Estimates for ideal, clean interfaces

estimated r²SCAN+rVV10 gives cubic CuI(100) with a LuIr₂(100) overlayer (remark: this method failed a lab check: work of separation) a work of interfacial separation of 1.59 J/m^2.
estimated r²SCAN+rVV10 predicts that CeO₂(111) with a LaH₂(110) overlayer (remark: this method failed a lab check: work of separation) has a work of interfacial separation of 1.79 J/m^2.
estimated r²SCAN+rVV10 gives the PdCoO₂(01−12)/Zn(0001) interface (remark: this method has passed no lab check, and failed one on pairs that react) a work of separation (WoS) of 1.41 J/m^2.
estimated r²SCAN+rVV10 predicts that hexagonal MoTe₂(0001) with a RhTe(10-11) overlayer (remark: this method failed a lab check: work of separation) has a work of interfacial separation of 0.4 J/m^2.
estimated r²SCAN+rVV10 gives TbHg(111) with a PdCu₃(111) overlayer a work of interfacial separation of 2.81 J/m^2.
estimated r²SCAN+rVV10 predicts that GeAsSe(001) with a Ti₂GaC(0001) overlayer (remark: this method failed a lab check: work of separation) has a work of interfacial separation of 2.67 J/m^2.
estimated r²SCAN+rVV10 predicts that Pr₂O₂Te(103) with a LiPb(01-12) overlayer (remark: this method failed a lab check: work of separation) has a work of interfacial separation of 0.74 J/m^2.
estimated r²SCAN+rVV10 gives TbMg(100) with a LaZn₅(0001) overlayer a work of interfacial separation of 2.62 J/m^2.
estimated r²SCAN+rVV10 gives AlInAs₂(100) [zincblende (110)] with a CuInSe₂(110) overlayer a work of interfacial separation of 1.44 J/m^2.
estimated r²SCAN+rVV10 gives the Y-terminated YB₂(0001)/TiN(001) interface (remark: this method has passed no lab check, and failed one on pairs that react) a work of separation (WoS) of 1.74 J/m^2.
estimated r²SCAN+rVV10 gives SrSi₆N₈(100) with a V₃Si(100) overlayer (remark: this method failed a lab check: work of separation) a work of interfacial separation of 3.24 J/m^2.
estimated r²SCAN+rVV10 predicts that ScTe(10-10) with a Ta(111) overlayer has a work of interfacial separation of 1.85 J/m^2.
estimated r²SCAN+rVV10 gives the tetragonal zirconia-type ZrO₂(001)/K(110) interface (remark: this method failed a lab check: a work of adhesion's change between two substrates) a work of separation (WoS) of 0.74 J/m^2.
estimated r²SCAN+rVV10 predicts that hexagonal CdS(0001)A with a TaB₂(0001) overlayer (remark: this method failed a lab check: work of separation) has a work of interfacial separation of 3.05 J/m^2.
estimated r²SCAN+rVV10 predicts that W₅Si₃(101) with a TiGa₃(101) overlayer has a work of interfacial separation of 4.16 J/m^2.
estimated r²SCAN+rVV10 predicts that PtSi(011) with a Sc₂C(0001) overlayer has a work of interfacial separation of 3.6 J/m^2.
estimated r²SCAN+rVV10 predicts that Ir₃Si(001) with an Ac(110) overlayer has a work of interfacial separation of 3.56 J/m^2.
estimated r²SCAN+rVV10 predicts that WSe₂(0001) with a Ni(111) overlayer (remark: this method failed a lab check: work of separation) has a work of interfacial separation of 1.23 J/m^2.
estimated r²SCAN+rVV10 predicts that ZrSiSe(001) with a Ti₅Si₃(10-10) overlayer has a work of interfacial separation of 2.27 J/m^2.
estimated r²SCAN+rVV10 predicts that SnNb₂O₆(100) with a Pd(111) overlayer (remark: this method failed a lab check: work of separation) has a work of interfacial separation of 1.41 J/m^2.
estimated r²SCAN+rVV10 predicts that t-ZrO₂(100) with a HfB₂(11-20) overlayer (remark: this method failed a lab check: work of separation) has a work of interfacial separation of 3.34 J/m^2.
estimated r²SCAN+rVV10 predicts that Nb(110) on Si2N2O(010) (sinoite structure) (remark: this method failed its lab check) has a work of separation (WoS) of 2.79 J/m^2.
estimated r²SCAN+rVV10 gives YN(100) with a TaSi₂(10-10) overlayer (remark: this method failed a lab check: work of separation) a work of interfacial separation of 2.05 J/m^2.
estimated r²SCAN+rVV10 gives ErMg(110) with a CoB(210) overlayer a work of interfacial separation of 3.55 J/m^2.
estimated r²SCAN+rVV10 predicts that InSb(110) with an AgAlTe₂(101) overlayer has a work of interfacial separation of 0.53 J/m^2.
estimated r²SCAN+rVV10 gives Sr₃SiO(100) with a Ni₃Si(100) overlayer (remark: this method failed a lab check: work of separation) a work of interfacial separation of 2.14 J/m^2.
estimated r²SCAN+rVV10 predicts that SrHg(100) with a TiB₂(10-11) overlayer has a work of interfacial separation of 1.99 J/m^2.
estimated r²SCAN+rVV10 gives β-Co(110) with a TaSb₂(10-1) overlayer a work of interfacial separation of 2.66 J/m^2.
estimated r²SCAN+rVV10 predicts that the O-terminated PtCoO₂(0001)/RuAl(110) interface (remark: this method has passed no lab check, and failed one on pairs that react) has a work of separation (WoS) of 3.62 J/m^2.
estimated r²SCAN+rVV10 predicts that monoclinic MoO₂(010) with an IrGe₄(0001) overlayer has a work of interfacial separation of 1.19 J/m^2.
estimated r²SCAN+rVV10 gives the Mo₂C(111)/Au(111) interface (remark: this method has passed no lab check, and failed one on pairs that react) a work of separation (WoS) of 2.79 J/m^2.
estimated r²SCAN+rVV10 gives GaF₃(01-12) with a TiH₂(101) overlayer (remark: this method failed a lab check: work of separation) a work of interfacial separation of 0.86 J/m^2.